Estimates, from a fitted model

Columns: ML-estimated microhardness [HV]; ML-estimated enthalpy of formation [eV/atom]; ML-estimated melting point [K]
ZrNbAl 812, -0.37, 1900
CaDyCuS$_{3}$ 295, -1.89, 1500
Ni$_{0.69}$Cr$_{0.31}$ (No. 225) 250, 0.01, 1600
Y$_{0.01}$Er$_{0.99}$Sb 314, -1.17, 2400
Hf0.17Nb0.83B2 2481, -0.78, 3300
FeCoPtRh 237, -0.17, 1700
Tb$_{6}$CdS$_{10}$ 383, -2.14, 1800
Zr2AlS 457, -1.16, 2000
Mg$_{2}$TlInS$_{4}$ 176, -1.15, 1300
Ti$_{0.9708}$Co$_{0.0292}$ 200, -0.03, 1700
Mo$_{5}$SbRu$_{2}$ 764, -0.04, 1900
Yb2Ni2Sn 412, -0.54, 1300
Bi$_{2.86}$Sm$_{0.06}$Pb$_{0.02}$Te$_{1.01}$Se$_{1.73}$S$_{0.32}$ 96, -0.31, 900
Si21Sn25 (R-3c) 513, 0.05, 850
ErZrB4 1607, -0.94, 2900
MnFeRuNi 240, -0.07, 1600